Machine-learning estimates, not calculations

| compound | symmetry | system | method | result |
|---|---|---|---|---|
| HfSiO4 | I41/amd | Ga on Si's site next to interstitial N | estimated HSE06 | binding energy E_b ((Ga_Si–N_i)⁻² from Ga_Si⁻¹ + N_i⁻¹, energy cost of separating the pair) -0.3 eV |
| cubic CeO2 | - | Mg–Cr defect pair (Mg_Ce–Cr_i) | ML-predicted HSE06 | binding energy E_b ((Mg_Ce–Cr_i)⁻¹ from Mg_Ce⁻² + Cr_i⁺¹, energy cost of separating the pair) 1.26 eV |
| zinc blende Si0.5Ge0.5 | F-43m, #216 | Pd–Sn defect pair (Pd_Si–Sn_Si), modeled as an ordered alloy | ML-predicted HSE06 | binding energy E_b ((Pd_Si–Sn_Si)⁺¹ from Pd_Si⁺¹ + Sn_Si⁰, energy cost of separating the pair) 0.03 eV |
| wurtzite GaN | - | Ge–Mn defect pair (Ge_Ga–Mn_Ga) | surrogate HSE06 | binding energy E_b ((Ge_Ga–Mn_Ga)⁺² from Ge_Ga⁺¹ + Mn_Ga⁺¹, energy cost of separating the pair) -0.35 eV |
| zinc blende CdTe | F-43m, #216 | Nb–Nb defect pair (Nb_Cd–Nb_Cd) | ML-estimated HSE06 | binding energy E_b (Fermi level at the conduction band minimum, energy cost of separating the pair) 0.01 eV |
| hexagonal BN | - | Be–Ge defect pair (Be_B–Ge_B) | ML-HSE06 | binding energy E_b ((Be_B–Ge_B)⁰ from Be_B⁻¹ + Ge_B⁺¹, energy cost of separating the pair) 1.12 eV |
| CuAu-type In0.5Ga0.5As | - | Sc–W defect pair (Sc_In–W_In), modeled as an ordered alloy | ML-estimated HSE06 | binding energy E_b ((Sc_In–W_In)⁺¹ from Sc_In⁰ + W_In⁺¹, energy cost of separating the pair) 0.05 eV |
| diamond cubic Si | Fd-3m, #227 | Al–Bi defect pair (Al_Si–Bi_Si) | surrogate HSE06 | binding energy E_b ((Al_Si–Bi_Si)⁰ from Al_Si⁻¹ + Bi_Si⁺¹, energy cost of separating the pair) 0.67 eV |
| monoclinic ordered Hf0.5Zr0.5O2 | Pc, #7 | B–H defect pair (B_Hf–H_i), modeled as an ordered alloy | ML-HSE06 | binding energy E_b ((B_Hf–H_i)⁺² from B_Hf⁺¹ + H_i⁺¹, energy cost of separating the pair) 0.97 eV |
| beta-Si3N4 | - | Ga–O defect pair (Ga_Si–O_i) | surrogate HSE06 | binding energy E_b ((Ga_Si–O_i)⁺¹ from Ga_Si⁰ + O_i⁺¹, energy cost of separating the pair) 0.63 eV |
| alpha-Al2O3 | - | As–Sr defect pair (As_O–Sr_Al) | estimated HSE06 | binding energy E_b (neutral defects, energy cost of separating the pair) 2.9 eV |
| 4H-SiC | - | P–Ni defect pair (P_Si–Ni_i) | estimated HSE06 | binding energy E_b (neutral defects, energy cost of separating the pair) 0.92 eV |